Formula & Symmetry & Case & Functional & Surface energy per unit area [J m-2] \\
\hline
Ag6As & P63/m & (12-30) surface & ML-r²SCAN & 0.78 \\